Task: estimate the ML-r2SCAN result for the a-SiO₂/a-HfO₂ heterostructure with a ternary oxide interlayer of 75 cation% Pr and 25 cation% Pm (remark: a learned potential made the glass; this method failed a lab check; the HfO2 is largely crystalline).
Answer: ΔVT -0.602 V

Q: What does ML-r2SCAN give for the a-SiO₂/a-HfO₂ heterostructure with a ternary oxide interlayer of 75 cation% Ag and 25 cation% W (remark: a learned potential made the glass; this method failed a lab check; the HfO2 is largely crystalline)?
A: The ΔVT is -0.866 V.

Q: What does ML-r2SCAN give for the a-SiO₂/a-HfO₂ heterostructure with a ternary oxide interlayer of 50 cation% Ca and 50 cation% Na (remark: a learned potential made the glass; this method failed a lab check; the HfO2 is largely crystalline)?
A: The ΔVT is -1.264 V.

Q: What does ML-r2SCAN give for the a-SiO₂/a-HfO₂ heterostructure with a ternary oxide interlayer of 75 cation% Pb and 25 cation% Sc (remark: a learned potential made the glass; this method failed a lab check; the HfO2 is largely crystalline)?
A: The ΔVT is -0.758 V.

Task: estimate the ML-r2SCAN result for the a-SiO₂/a-HfO₂ heterostructure with a ternary oxide interlayer of 75 cation% Y and 25 cation% Zr (remark: a learned potential made the glass; this method failed a lab check; the HfO2 is largely crystalline).
Answer: ΔVT -0.307 V

Task: estimate the ML-r2SCAN result for the a-SiO₂/a-HfO₂ heterostructure with a ternary oxide interlayer of 75 cation% Ta and 25 cation% Tl (remark: a learned potential made the glass; this method failed a lab check; the HfO2 is largely crystalline).
Answer: ΔVT -0.452 V

Q: What does ML-r2SCAN give for the a-SiO₂/a-HfO₂ heterostructure with a ternary oxide interlayer of 50 cation% Sc and 50 cation% Po (remark: a learned potential made the glass; this method failed a lab check; the HfO2 is largely crystalline)?
A: The ΔVT is -0.675 V.

Task: estimate the ML-r2SCAN result for the a-SiO₂/a-HfO₂ heterostructure with a ternary oxide interlayer of 50 cation% Ra and 50 cation% Yb (remark: a learned potential made the glass; this method failed a lab check; the HfO2 is largely crystalline).
Answer: ΔVT -0.773 V

Q: What does ML-r2SCAN give for amorphous SiO2/HfO2 with an oxide layer of Sc, at 10.9×10¹⁴ cations/cm² (remark: a learned potential made the glass; this method failed a lab check; the HfO2 is largely crystalline)?
A: The ΔVT is -0.118 V.

Task: estimate the ML-r2SCAN result for the a-SiO₂/a-HfO₂ heterostructure with a ternary oxide interlayer of 75 cation% Tm and 25 cation% B (remark: a learned potential made the glass; this method failed a lab check; the HfO2 is largely crystalline).
Answer: ΔVT -0.212 V

Q: What does ML-r2SCAN give for the a-SiO₂/a-HfO₂ heterostructure with a ternary oxide interlayer of 75 cation% Tb and 25 cation% P (remark: a learned potential made the glass; this method failed a lab check; the HfO2 is largely crystalline)?
A: The ΔVT is -0.359 V.

Task: estimate the ML-r2SCAN result for the a-SiO₂/a-HfO₂ heterostructure with a ternary oxide interlayer of 75 cation% Sc and 25 cation% Y (remark: a learned potential made the glass; this method failed a lab check; the HfO2 is largely crystalline).
Answer: ΔVT -0.188 V